Estimates from a network trained on simulations for materials that may not exist.

When PtMg2O4 (space group I41/acd, #142) is calculated with ML-r²SCAN shifted to the HSE06 gap, the long-wavelength Δn is 0.073. When C10H12IN3O6S (space group P21/m) is calculated with ML-r²SCAN+rVV10 shifted to the HSE06 gap, the long-wavelength Δn is 0.42.